A fitted model's guesses for materials that may not exist:

ML-r2SCAN run on Au₂Pd₉Co (space group P4/mmm) finished: predicted band gap = 0.00 eV